Estimates, from a fitted model

Bi3BSeO9 has an ML-estimated atomic volume of 13.44 Å³ per atom. Ba(ReO4)2 has an ML-estimated band gap of 3.9 eV. K9Al3VF23 has an ML-estimated elastic modulus E of 50 GPa. Tb0.5Nd0.5S2 has an ML-estimated band gap of 1.8 eV. CH5N2InF3 has an ML-estimated work function of 4.3 electronvolts. Mg0.11Fe0.89O has an ML-estimated highest zone-centre phonon frequency of 611 cm⁻¹.